compound & space group & method & result \\
\hline
La12Nb8Sn5Ge5N5 & Cmcm & ML-r²SCAN & plasma frequency 1.56 eV \\
CeNd$_2$B$_6$Os$_6$ & P4/mmm & ML-r²SCAN & plasma frequency 2.87 eV \\
Sn$_4$Ni$_{18}$Fe$_6$Zn$_{15}$Mg$_5$ & Pm & ML-r²SCAN & plasma frequency 3.10 eV \\
yttrium copper zinc silicide (YCuZnSi$_2$) & I-4m2 & ML-r²SCAN & plasma frequency 3.89 eV \\
V$_2$PoMoAs$_6$ & Pm & ML-r2SCAN+rVV10 & plasma frequency 1.45 eV \\
Yb2ScCo3Si3Ir4Pt9 & P-4m2 & ML-r²SCAN & plasma frequency 2.58 eV \\
intermetallic BaSr$_2$Ca$_9$ & P4/mmm & ML-r²SCAN & plasma frequency 2.65 eV \\
Sc$_2$N$_5$Ge & Cmcm & ML-r²SCAN & plasma frequency 2.98 eV \\
yttrium copper silicide (YCu$_3$Si$_2$) & C2/m & ML-r²SCAN & plasma frequency 4.13 eV \\
Y2Rh2Ga3Ge & Cm & ML-r²SCAN & plasma frequency 4.29 eV \\
intermetallic Na$_6$Au$_2$Zn & C2/m & ML-r²SCAN & plasma frequency 4.38 eV \\
TaNbNiIr & P4mm & ML-r²SCAN & plasma frequency 5.19 eV \\
intermetallic Li$_2$CuSn & F-43m & ML-r²SCAN & plasma frequency 7.05 eV \\
Pr3Nd9Zr4 & Pmmn & ML-r²SCAN & plasma frequency 2.21 eV \\
lithium protactinium plutonium selenide (Li$_2$PaPuSe$_4$) & P2/m & ML-r2SCAN+rVV10 & plasma frequency 0.92 eV \\
Zr2MnAl3 & P63/mmc & ML-r²SCAN & plasma frequency 1.93 eV \\
intermetallic Ca$_3$Pt$_2$In & Immm & ML-r²SCAN & plasma frequency 4.19 eV \\
copper selenide (Cu$_{11}$Se$_6$) & P-1 & ML-r²SCAN & plasma frequency 1.71 eV \\
KAlGePd$_4$ & R-3m & ML-r²SCAN & plasma frequency 4.24 eV \\
In2Sn3Te6 & R3m & ML-r2SCAN+rVV10 & plasma frequency 1.21 eV \\
intermetallic SrPdAg$_3$ & P2$_1$/m & ML-r²SCAN & plasma frequency 4.46 eV \\
Sc2CoGe6 & Cc & ML-r²SCAN & plasma frequency 3.20 eV \\
intermetallic RuRhPt & Imm2 & ML-r²SCAN & plasma frequency 7.14 eV \\
scandium zirconium nitride (Sc$_4$ZrN$_2$) & Imm2 & ML-r²SCAN & plasma energy in r2SCAN 2.50 eV \\
Rh5WGa4 & P4/mmm & ML-r²SCAN & plasma frequency 4.72 eV \\
NiV$_9$Ge$_3$B$_3$ & I-42m & ML-r²SCAN & plasma frequency 1.84 eV \\
Mn$_3$Co$_4$Ge$_3$Pd$_2$ & P31m & ML-r²SCAN & plasma frequency 4.41 eV \\
Ti$_2$Si$_3$As & Cmcm & ML-r²SCAN & plasma frequency 3.35 eV \\
intermetallic Sr$_2$Sc$_3$Au$_2$ & C2/m & ML-r²SCAN & plasma frequency 2.00 eV \\
intermetallic Sr$_3$Al$_4$Ga$_2$ & C2/m & ML-r²SCAN & plasma frequency 2.88 eV \\
AuSc$_3$CN & P-3m1 & ML-r²SCAN & plasma frequency 2.80 eV \\
Pt$_9$Ga$_4$Al$_2$CaSr$_2$ & P6/mmm & ML-r²SCAN & plasma frequency 4.76 eV \\